Q: What does ML-r2SCAN+U+rVV10 give for Br₂ClTi (space group Amm2, orthorhombic) (300 K)?
A: The κL is 2.59 W/(m·K).

Task: estimate the ML-DFT (r2SCAN) result for GeMo₂S₆ (space group Pca2₁, orthorhombic) (300 K).
Answer: κL 25.5 W/(m·K)

Q: What does ML-r2SCAN+U+rVV10 give for Br₁₀Cl₃Cr₃K₃W (space group P-1, triclinic) (300 K)?
A: The κL is 0.46 W/(m·K).

Task: estimate the ML-r2SCAN+U result for CoO₃V (space group P-1, triclinic) (300 K).
Answer: κL 9.4 W/(m·K)

Q: What does ML-r2SCAN+U give for Au₄Ba₁₃FeIr₂O₁₃ (space group C2/m, monoclinic) (300 K)?
A: The κL is 1.29 W/(m·K).

Task: estimate the ML-r2SCAN+U result for MgO₄Te (space group C2/m, monoclinic) (300 K).
Answer: κL 17.8 W/(m·K)

Q: What does ML-r2SCAN+rVV10 give for CaF₁₂Sb₂ (space group C2, monoclinic) (300 K)?
A: The κL is 0.73 W/(m·K).

Task: estimate the ML-DFT (r2SCAN) result for Cu₃MoO₆ (space group Pa-3, cubic) (300 K).
Answer: κL 1.55 W/(m·K)

Q: What does ML-DFT (r2SCAN) give for CuO₅Ti₂ (space group P2₁/m, monoclinic) (300 K)?
A: The κL is 5.5 W/(m·K).

Task: estimate the ML-DFT (r2SCAN) result for PbSnSr₂Te₄ (space group R-3m, rhombohedral) (300 K).
Answer: κL 1.31 W/(m·K)

Task: estimate the ML-DFT (r2SCAN) result for AlGa₂O₆Rh (space group C2/c, monoclinic) (300 K).
Answer: κL 26.8 W/(m·K)

Q: What does ML-r2SCAN+rVV10 give for F₃Sn (space group P4₂/mcm, tetragonal) (300 K)?
A: The κL is 1.38 W/(m·K).

Task: estimate the ML-DFT (r2SCAN) result for Li2ZnSiTe2Se2 (space group C2) (at 300 K).
Answer: κL 5.0 W/(m·K)

Task: estimate the ML-r2SCAN+U result for Ba₃MoO₉OsTa (space group P-3m1, trigonal) (300 K).
Answer: κL 6.7 W/(m·K)

Task: estimate the ML-r2SCAN+rVV10 result for AcNaPo₂ (space group R-3m, rhombohedral) (300 K).
Answer: κL 1.43 W/(m·K)

Q: What does ML-r2SCAN+rVV10 give for ordered CdAs₁.₅P₀.₅ (space group C2, monoclinic) (300 K)?
A: The κL is 3.7 W/(m·K).

Task: estimate the ML-DFT (r2SCAN) result for NiO₁₄P₄Ru₂ (space group P-1, triclinic) (300 K).
Answer: κL 5.6 W/(m·K)

Task: estimate the ML-r2SCAN+U result for NiO₆Pd₂ (space group P-31m, trigonal) (300 K).
Answer: κL 65 W/(m·K)

Task: estimate the ML-r2SCAN+rVV10 result for K₂Ni₃Se₄ (space group Fmmm, orthorhombic) (300 K).
Answer: κL 1.66 W/(m·K)

Q: What does ML-DFT (r2SCAN) give for N₄SiSnZn₂ (space group I-4, tetragonal) (300 K)?
A: The κL is 40 W/(m·K).

Task: estimate the ML-DFT (r2SCAN) result for B₁₂K₂Te₁₂ (space group R-3, rhombohedral) (300 K).
Answer: κL 0.52 W/(m·K)

Task: estimate the ML-DFT (r2SCAN) result for InP₄Sc₃ (space group P-43m, cubic) (300 K).
Answer: κL 11.0 W/(m·K)

Task: estimate the ML-DFT (r2SCAN) result for Sc2MnS4 (space group Cm) (at 300 K).
Answer: κL 3.07 W/(m·K)

Q: What does ML-r2SCAN+rVV10 give for ordered GaTe₀.₃₇₅S₀.₆₂₅ (space group R3m, rhombohedral) (300 K)?
A: The κL is 8.5 W/(m·K).